crystal; symmetry; case; functional; remark; result
Rb2Ca6Si4O15; P2/c; vacancy on the Rb sublattice; ML-DD-RSH-CAM; further charges may be stable; acceptor ionization energy (0/−) 2.3 eV
a-(Sc2O3)0.415(SiO2)0.519(Nb2O5)0.067; -; -; ML-r2SCAN+rVV10; a learned potential made the glass; Young modulus 100 GPa
chalcopyrite BeGeN2; -; -; ML-HSEsol; -; formation energy from the elements -0.7 eV atom⁻¹
junction between Ge0.875Sn0.125 and Zn0.8125Cd0.1875S0.75Te0.25 on GaAs(001); -; -; ML-HSE06 + spin-orbit coupling; this method failed a lab check; conduction-band offset (Zn0.8125Cd0.1875S0.75Te0.25 minus Ge0.875Sn0.125) 0.2 eV
W3V on an a-HfO2 substrate; -; -; ML-r²SCAN; "a learned potential made the glass; this method failed a lab check"; effective workfunction Φ_eff 3.8 eV
a-Ti23C77 (at.%, ρ = 2.933 g/cm³); -; -; ML-r2SCAN+rVV10; a learned potential made the glass; Young modulus 436 GPa
a-C94H6 (ρ = 3.189 g/cm³); -; -; ML-r2SCAN+rVV10; a learned potential made the glass; E_form 0.6 eV atom⁻¹
C2/m CuNbO3(021) on F-43m AlAs(110); -; -; ML-r2SCAN+rVV10 with HSE06 band edges; -; valence-band offset (CuNbO3 minus AlAs) -1.0 eV
C7H8O3; P-1; -; ML-G0W0 with spin-orbit coupling; -; estimated band gap E_g 5.6 eV
C13H10NO2P; C2; -; ML-HSE06; -; estimated band gap E_g 4.3 eV
Ca5P20Pt18O12; R3; -; ML-r2SCAN, quasi-harmonic to first order; -; mean linear thermal expansion coefficient at 300 K from r2SCAN 5 ppm/K
Ca6At4I2O3; P2/m; -; ML-r2SCAN, without spin-orbit coupling, over all directions; -; CBM effective mass 0.5 m_0